Predictions of a model fitted to DFT for materials that may not exist.

- amorphous HfO2-Nb2O5-ZrO2 (molar ratio 88.2:7.5:4.3): ML-r2SCAN+rVV10 (remark: a learned potential made the glass) density ρ 8.6 g/cm3
- PbP3(10-17) surface [No. 166]: ML-r2SCAN+rVV10 E_surf 0.5 J/m^2
- amorphous Hf0.9Nb0.1O1.19Tm0.51/4H-SiC gate stack: ML-r2SCAN with hybrid band edges (remark: a learned potential made the glass; this method failed a lab check; 4f levels left out) conduction-band edge of Hf0.9Nb0.1O1.19Tm0.51 above that of 4H-SiC 0.1 eV
- amorphous Si67H10C16O7 at 1.943 g/cm³: ML-r2SCAN+rVV10 (remark: a learned potential made the glass) formation energy 0.0 eV per atom
- Sr(OH)2 (strontium hydroxide) [No. 62]: ML-r2SCAN ε_s 9
- monolayer MoSSe (Se side down) on MoSi2(110): ML-r2SCAN+rVV10 unrelaxed work of separation W_sep 0.8 J/m^2
- PdSi5Ga6(103) surface [No. 71]: ML-r2SCAN E_vac − E_F 4.5 eV
- La(111)/B-terminated aluminium diboride-structured ScB2(0001) stack: ML-r2SCAN+rVV10 (remark: this method failed a lab check) work of separation 4.7 J/m^2
- interface of Hg0.5625Mg0.4375S0.5625Te0.4375 with Ga0.875Al0.125As, coherently strained to (110)-oriented InAs0.125P0.875: ML-HSE06+SOC (remark: this method failed a lab check) valence-band edge of Hg0.5625Mg0.4375S0.5625Te0.4375 above that of Al0.125Ga0.875As -0.4 eV
- Pd2MgSb(100) surface [No. 225]: ML-r2SCAN E_surf 1.0 J/m^2
- HfZr2O6 [Pbca]: ML-r2SCAN+U effective mass of a hole (m*_h) 3.2 m_e
- Sb [R-3m], dilute Rh solute: ML-r2SCAN+rVV10 dissolution energy from the elemental solute 0.2 eV
- CuZn(110) on VN(110) (rock salt structure): ML-r2SCAN+rVV10 (remark: this method failed a lab check) work of separation 2.7 J/m^2
- Th2OsSn [Fm-3m]: ML-revTPSS enthalpy of formation -0.3 eV per atom
- amorphous Sb58Ge12Te30: ML-r2SCAN+rVV10 (remark: a learned potential made the glass) modulus of elasticity 28 GPa
- AuTi on amorphous SiO2: ML-r2SCAN (remark: a learned potential made the glass) unrelaxed work of separation 1.1 J/m^2
- La(111) (Fm-3m)/LaAlO3(11-20) (R-3c) stack: ML-r2SCAN+rVV10 with HSE06 band edges (remark: this method failed a lab check) n-type Schottky barrier height 0.8 eV
- Al4Ge3Sb4SiO24 [Cmm2]: ML-r2SCAN+rVV10 predicted energy band gap 2.8 eV
- Na3OBr [Pm-3m], O vacancy: ML-r2SCAN with HSE06 band edges (remark: further charges may be stable) (+1/0) CTL above the VBM 2.8 eV
- Al5KS8 [No. 15], interstitial sulfur diffusion, path: the easiest: ML-HSE06 on a learned potential's paths migration energy barrier 0.7 eV
- Al4B6O15 [No. 146], Mg_Al center: ML-r2SCAN with HSE06 band edges (remark: further charges may be stable) (0/-1) CTL above the VBM 1.9 eV
- Ga4Au4LaY3 [No. 215]: ML-HSE06 predicted energy band gap 0.0 eV
- ZnZr10Hf2N3(0001) surface [No. 164]: ML-r2SCAN E_vac − E_F 4.3 eV
- Ba4Pa2WO12 [I4cm]: ML-r2SCAN predicted energy band gap 3.2 eV
- Ta2AlGaNa4O10 [No. 26]: ML-r2SCAN effective mass of a hole (m*_h) 2.5 m_e
- amorphous SiO2/HfO2 gate stack with 75% Lu–25% Ca oxide dipole layer: ML-r2SCAN (remark: a learned potential made the glass; this method failed a lab check; the HfO2 is largely crystalline) change in threshold voltage -0.42 V
- Mn3Al gate electrode on amorphous Al2O3, with 2 O/nm² at the interface: ML-r2SCAN (remark: a learned potential made the glass; this method failed a lab check) effective work function 4.2 eV
- interface of Ga0.3125In0.6875As with AlSb0.75As0.25, coherently strained to (110)-oriented InAs: ML-HSE06+SOC (remark: this method failed a lab check) valence-band edge of In0.6875Ga0.3125As above that of AlAs0.25Sb0.75 0.0 eV
- PdTe(0001) (P63/mmc)/SrMnO3(100) (Pm-3m) stack: ML-r2SCAN+rVV10 with HSE06 band edges (remark: this method failed a lab check) n-type Schottky barrier height 0.2 eV
- ML MoSe2 on a NiSi2(111) electrode: ML-r2SCAN+rVV10 unrelaxed work of separation W_sep 0.4 J/m^2
- Y3Au4Ge2 [C2/m]: ML-r2SCAN predicted energy band gap 0.0 eV
- V12Co3Ni [Pmmm]: ML-r2SCAN bulk modulus B_0 217 GPa